Output of a DFT surrogate for possibly hypothetical materials.

We ran ML-r2SCAN on Zr2BiTe (space group P2_1/c, #14) (remark: without LO-TO splitting) and found that its highest zone-center phonon frequency is 202 cm-1.
We ran ML-r2SCAN on a dilute Te solute in Mo (space group Im-3m) and found that its heat of solution from its element is 1.59 eV.
When YPt3 on InP(110) is calculated with ML-r2SCAN with HSE06 band edges (remark: this method failed a lab check), the electron barrier is 0.34 eV.
When the (110) facet of Fe5Rh3 (space group Im-3m, #229) is calculated with ML-r2SCAN, the adsorption energy of N by r2SCAN is -0.67 eV.